# Output of a DFT surrogate for known or invented materials

Calculations on C10H6N2Se3 [P3m1] with ML-r2SCAN + SOC yield a spin-splitting energy ΔE (CB) of 0.1 meV.

With ML-r2SCAN + SOC, we obtain for ZrGeTe3Se [Cmc21, orthorhombic] a spin-splitting energy ΔE (CB) of 1.6 meV.